ML estimates (not first-principles results)

tetragonal Sr4P2O(001) covered by tetragonal Mn3Ga(001) by ML-r2SCAN+rVV10 (remark: this method failed a lab check) → work of separation (WoS) 1.2 J m-2
tetragonal CaHCl(001) covered by triclinic In4Sn3O12(001) by ML-r2SCAN+rVV10 (remark: this method failed a lab check) → work of separation (WoS) 0.6 J m-2
monoclinic BiO2(11-1) covered by cubic MgO(100) by ML-r2SCAN+rVV10 (remark: this method failed a lab check) → work of separation (WoS) 0.6 J m-2
cubic InSb(110) covered by orthorhombic MgGeN2(010) by ML-r2SCAN+rVV10 (remark: this method failed a lab check) → work of separation (WoS) 0.8 J m-2